Estimates from a network trained on simulations for materials that may not exist (not calculations).

Ca3GeSe4 in P4/mmm
functional: ML-r2SCAN+rVV10 and r2SCAN
strongest infrared line: 80 cm-1